Surrogate-model predictions

Q: What does ML-estimated HSE06 hybrid DFT give for a Ca–vacancy defect pair (Ca<sub>Ga</sub>–Va<sub>Ga</sub>) in beta-Ga<sub>2</sub>O<sub>3</sub> (space group C2/m, monoclinic)?
A: The binding energy (positive if bound) for neutral pair from neutral constituents is 1.84 eV.

Q: What does estimated HSE06 hybrid DFT give for a Si–Sn defect pair (Si<sub>Al</sub>–Sn<sub>Al</sub>) in theta-Al<sub>2</sub>O<sub>3</sub> (remark: shallow levels aren't counted)?
A: The (2+/0) CTL above the VBM is 4.49 eV.

Q: What does ML-estimated HSE06 hybrid DFT give for a B–In defect pair (B<sub>C</sub>–In<sub>C</sub>) in C (space group Fd-3m, cubic) (remark: shallow levels aren't counted)?
A: The (1+/0) CTL above the VBM is 0.7 eV.

Q: What does surrogate HSE06 hybrid DFT give for a La–W defect pair (La<sub>Zr</sub>–W<sub>Zr</sub>) in HfZrO<sub>4</sub> (space group Pc, monoclinic) (ordered arrangement of the alloy atoms) (remark: shallow levels aren't counted)?
A: The (4−/5−) CTL above the VBM is 5.47 eV.

Task: estimate the ML-HSE06 hybrid DFT result for a gallium divacancy (Va<sub>Ga</sub>–Va<sub>Ga</sub>) in wurtzite GaN (space group P6<sub>3</sub>mc, hexagonal).
Answer: binding energy (positive if bound) for Fermi level in the middle of the gap 0.86 eV

Q: What does ML-HSE06 hybrid DFT give for an In–W defect pair (In<sub>C</sub>–W<sub>Si</sub>) in 3C-SiC (remark: shallow levels aren't counted)?
A: The (2+/1+) CTL above the VBM is 0.4 eV.

Task: estimate the surrogate HSE06 hybrid DFT result for Hf on Mo's site next to Se on S's site in 2H-MoS2 (space group P63/mmc).
Answer: binding energy (positive if bound) for neutral pair from neutral constituents 0.06 eV

Task: estimate the surrogate HSE06 hybrid DFT result for Ti on Ge's site next to interstitial O in diamond-cubic Ge (space group Fd-3m).
Answer: binding energy (positive if bound) for neutral pair from neutral constituents 0.57 eV

Task: estimate the estimated HSE06 hybrid DFT result for a C–Na defect pair (C<sub>O</sub>–Na<sub>i</sub>) in hexagonal La<sub>2</sub>O<sub>3</sub>.
Answer: binding energy (positive if bound) for (C<sub>O</sub>–Na<sub>i</sub>)<sup>1-</sup> formed from C<sub>O</sub><sup>2-</sup> + Na<sub>i</sub><sup>1+</sup> 0.59 eV

Task: estimate the ML-HSE06 hybrid DFT result for a Si–Zr defect pair (Si<sub>O</sub>–Zr<sub>Si</sub>) in α-quartz SiO<sub>2</sub> (space group P3<sub>2</sub>21, trigonal).
Answer: binding energy (positive if bound) for (Si<sub>O</sub>–Zr<sub>Si</sub>)<sup>2+</sup> formed from Si<sub>O</sub><sup>2+</sup> + Zr<sub>Si</sub><sup>0</sup> 1.94 eV

Q: What does ML-HSE06 hybrid DFT give for a N–Y defect pair (N<sub>O</sub>–Y<sub>Zn</sub>) in wurtzite ZnO (space group P6<sub>3</sub>mc, hexagonal)?
A: The binding energy (positive if bound) for (N<sub>O</sub>–Y<sub>Zn</sub>)<sup>4+</sup> formed from N<sub>O</sub><sup>3+</sup> + Y<sub>Zn</sub><sup>1+</sup> is -1.36 eV.

Q: What does ML-predicted HSE06 hybrid DFT give for Te on Si's site next to interstitial Co in diamond cubic Si (space group Fd-3m) (remark: shallow levels aren't counted)?
A: The (2+/1+) CTL above the VBM is 0.33 eV.

Q: What does ML-estimated HSE06 hybrid DFT give for a Hf–K defect pair (Hf<sub>Zr</sub>–K<sub>i</sub>) in monoclinic ZrO<sub>2</sub>?
A: The binding energy (positive if bound) for (Hf<sub>Zr</sub>–K<sub>i</sub>)<sup>1+</sup> formed from Hf<sub>Zr</sub><sup>0</sup> + K<sub>i</sub><sup>1+</sup> is 0.05 eV.

Task: estimate the estimated HSE06 hybrid DFT result for an As–Zn defect pair (As<sub>O</sub>–Zn<sub>In</sub>) in c-In<sub>2</sub>O<sub>3</sub>.
Answer: binding energy (positive if bound) for (As<sub>O</sub>–Zn<sub>In</sub>)<sup>4+</sup> formed from As<sub>O</sub><sup>5+</sup> + Zn<sub>In</sub><sup>1-</sup> 3.36 eV

Q: What does ML-HSE06 hybrid DFT give for a Lu–Mn defect pair (Lu<sub>Hf</sub>–Mn<sub>i</sub>) in HfO<sub>2</sub> (space group Pca2<sub>1</sub>, orthorhombic) (remark: shallow levels aren't counted)?
A: The (2−/3−) CTL below the CBM is 0.37 eV.

Task: estimate the ML-estimated HSE06 hybrid DFT result for Ca on W's site next to interstitial W in 2H-WS2 (space group P63/mmc) (remark: shallow levels aren't counted).
Answer: (1+/0) CTL above the VBM 0.05 eV

Task: estimate the ML-predicted HSE06 hybrid DFT result for a vacancy–Co defect pair (Va<sub>Ge</sub>–Co<sub>i</sub>) in tetragonal GeO<sub>2</sub> (remark: shallow levels aren't counted).
Answer: (1−/2−) CTL below the CBM 1.48 eV

Q: What does estimated HSE06 hybrid DFT give for a Zr–Cr defect pair (Zr<sub>B</sub>–Cr<sub>i</sub>) in cubic BAs (space group F-43m, cubic)?
A: The binding energy (positive if bound) for (Zr<sub>B</sub>–Cr<sub>i</sub>)<sup>2+</sup> formed from Zr<sub>B</sub><sup>1+</sup> + Cr<sub>i</sub><sup>1+</sup> is -0.15 eV.

Q: What does ML-HSE06 hybrid DFT give for W diffusing interstitially in garnet Y<sub>3</sub>Al<sub>5</sub>O<sub>12</sub> (space group Ia-3d, cubic) (q = +1)?
A: The migration barrier is 1.25 eV.

Q: What does surrogate HSE06 hybrid DFT give for vacancy-assisted diffusion of substitutional Be on Y sites in rhombohedral YOF (space group R-3m, rhombohedral) (q = -4)?
A: The migration barrier is 2.47 eV.

Task: estimate the ML-predicted HSE06 hybrid DFT result for a Cu–Ti defect pair (Cu<sub>Si</sub>–Ti<sub>Hf</sub>) in hafnon (HfSiO<sub>4</sub>).
Answer: binding energy (positive if bound) for (Cu<sub>Si</sub>–Ti<sub>Hf</sub>)<sup>1+</sup> formed from Cu<sub>Si</sub><sup>1+</sup> + Ti<sub>Hf</sub><sup>0</sup> 0.4 eV

Q: What does ML-estimated HSE06 hybrid DFT give for In on Mg's site next to P on Mg's site in MgO (space group Fm-3m)?
A: The binding energy (positive if bound) for (In<sub>Mg</sub>–P<sub>Mg</sub>)<sup>2-</sup> formed from In<sub>Mg</sub><sup>0</sup> + P<sub>Mg</sub><sup>2-</sup> is 1.63 eV.

Q: What does ML-r2SCAN meta-GGA give for Ge diffusing interstitially in bulk 2H-WSe<sub>2</sub> (space group P6<sub>3</sub>/mmc, hexagonal) (q = -2)?
A: The migration barrier is 1.27 eV.

Q: What does estimated HSE06 hybrid DFT give for a Ga–Sr defect pair (Ga<sub>O</sub>–Sr<sub>Cu</sub>) in cuprite (Cu<sub>2</sub>O) (remark: shallow levels aren't counted)?
A: The (2+/0) CTL above the VBM is 0.69 eV.

Q: What does surrogate HSE06 hybrid DFT give for Mg on Ti's site next to W on Ti's site in anatase TiO2 (space group I41/amd) (remark: shallow levels aren't counted)?
A: The acceptor ionization energy (0/1−) is 3.42 eV.

Q: What does ML-HSE06 hybrid DFT give for a Ta–Zn defect pair (Ta<sub>In</sub>–Zn<sub>Ga</sub>) in CuAu-I ordered InGaAs<sub>2</sub> (space group P-4m2, tetragonal) (ordered arrangement of the alloy atoms)?
A: The binding energy (positive if bound) for (Ta<sub>In</sub>–Zn<sub>Ga</sub>)<sup>1+</sup> formed from Ta<sub>In</sub><sup>2+</sup> + Zn<sub>Ga</sub><sup>1-</sup> is 0.52 eV.

Q: What does estimated HSE06 hybrid DFT give for a Cu–Cr defect pair (Cu<sub>Sn</sub>–Cr<sub>i</sub>) in romarchite (SnO) (remark: shallow levels aren't counted)?
A: The (2+/1+) CTL above the VBM is 0.31 eV.

Task: estimate the surrogate HSE06 hybrid DFT result for a Ga–Ni defect pair (Ga<sub>In</sub>–Ni<sub>i</sub>) in zinc-blende InP (remark: shallow levels aren't counted).
Answer: (2+/1+) CTL above the VBM 0.27 eV

Q: What does estimated HSE06 hybrid DFT give for a Li–Sr defect pair (Li<sub>Zn</sub>–Sr<sub>In</sub>) in InGaZnO<sub>4</sub> (space group P2/m, monoclinic) (ordered arrangement of the alloy atoms)?
A: The binding energy (positive if bound) for neutral pair from neutral constituents is 0.41 eV.